Near room temperature, the ML-estimated melting point of MnMo is 2200 K.